ML-r2SCAN shifted to the HSE06 gap gives strontium selenate (SrSeO4) in I41/amd a real refractive index (589 nm) of 1.68.